Estimates from a network trained on simulations for known or invented materials (not first-principles results)

[ML-HSE06+SOC] AlAs0.875P0.125/AlAs0.6875P0.3125 on Al0.125Ga0.875Sb(001) (remark: this method failed a lab check): valence band offset of AlAs0.875P0.125 with respect to AlAs0.6875P0.3125 = 0.0 eV
[ML-HSE06+SOC] GaSb0.0625As0.9375/Al0.0625Ga0.9375As0.9375Sb0.0625 heterostructure grown on MgS0.6875Se0.3125(110) (remark: this method failed a lab check): valence band offset of GaAs0.9375Sb0.0625 with respect to Al0.0625Ga0.9375As0.9375Sb0.0625 = 0.0 eV
[ML-HSE06+SOC] Ga0.75In0.25As/Al0.75In0.25As heterostructure grown on GaP(001) (remark: this method failed a lab check): valence band offset of In0.25Ga0.75As with respect to In0.25Al0.75As = 0.4 eV
[ML-HSE06+SOC] Zn0.8125Cd0.1875S/Si0.15625Ge0.84375 on ZnSe(110) (remark: this method failed a lab check): valence band offset of Zn0.8125Cd0.1875S with respect to Si0.15625Ge0.84375 = -2.0 eV
[ML-HSE06+SOC] Ga0.1875In0.8125As/In0.625Al0.375As0.8125P0.1875 heterostructure grown on InP(001) (remark: this method failed a lab check): valence band offset of In0.8125Ga0.1875As with respect to In0.625Al0.375As0.8125P0.1875 = 0.3 eV
[ML-HSE06+SOC] InP/Al0.25Ga0.75As0.8125Sb0.1875 heterostructure grown on InP(110) (remark: this method failed a lab check): valence band offset of InP with respect to Al0.25Ga0.75As0.8125Sb0.1875 = -0.6 eV
[ML-HSE06+SOC] ZnTe0.125S0.875/GaAs heterostructure grown on GaAs(110) (remark: this method failed a lab check): valence band offset of ZnS0.875Te0.125 with respect to GaAs = -0.9 eV
[ML-HSE06+SOC] Al0.6875In0.3125As/Ga0.5625Al0.4375As heterostructure grown on GaAs(001) (remark: this method failed a lab check): valence band offset of In0.3125Al0.6875As with respect to Al0.4375Ga0.5625As = 0.0 eV
[ML-HSE06+SOC] Al0.8125Ga0.1875As0.9375Sb0.0625/GaP0.4375As0.5625 heterostructure grown on GaAs(110) (remark: this method failed a lab check): valence band offset of Al0.8125Ga0.1875As0.9375Sb0.0625 with respect to GaAs0.5625P0.4375 = -0.2 eV
[ML-HSE06+SOC] AlSb0.6875As0.3125/Al0.4375In0.5625As heterostructure grown on InAs(110) (remark: this method failed a lab check): valence band offset of AlAs0.3125Sb0.6875 with respect to In0.5625Al0.4375As = 0.2 eV
[ML-HSE06+SOC] InAs/In0.4375Al0.375Ga0.1875As0.5P0.5 heterostructure grown on InP(001) (remark: this method failed a lab check): valence band offset of InAs with respect to In0.4375Al0.375Ga0.1875As0.5P0.5 = 0.4 eV
[ML-HSE06+SOC] Si/Ge0.03125Si0.96875 heterostructure grown on Si0.25Ge0.75(001) (remark: this method failed a lab check): valence band offset of Si with respect to Si0.96875Ge0.03125 = 0.0 eV